Surrogate-model predictions

Task: estimate the ML-predicted r²SCAN+rVV10 result for TaC(100) grown on PdSb2(110).
Answer: ideal work of separation 1.5 J/m2

Task: estimate the ML-predicted r²SCAN+rVV10 result for K2MgH4(001) grown on BaS(100).
Answer: ideal work of separation 0.3 J/m2